Read every value below as a machine-learned estimate of what the stated method would give, not as a calculation or measurement. Some random noise has been added.

With ML-estimated HSE06, the complex binding energy (sum of the two neutral formation energies minus that of the neutral pair) for S occupying one Si site adjacent to an extra Sc atom between lattice sites in Si is 1.23 eV.
The ML-estimated r2SCAN value of the work of separation for the interface between Sn(100) and Sc-ended ScB2(0001) (aluminium diboride structure) containing N impurities at 1.2e15 cm⁻² (remark: not checked against measurements) is 1.51 J/m².
Estimated film-substrate work of separation (including relaxation, with the impurity remaining on the surface where it is more stable) for Au(001) on HfGeO4(001) (scheelite structure) with S at 5.1 atoms per nm² between them (remark: this method failed a lab check: a work of adhesion's change between two substrates) (ML-estimated r2SCAN+rVV10): about 0.4 J/m2.
If ML-estimated HSE06 is used for Te on the O sublattice adjacent to an interstitial Au atom in polar orthorhombic HfO2, the resulting complex binding energy (sum of the two neutral formation energies minus that of the neutral pair) is 1.17 eV.
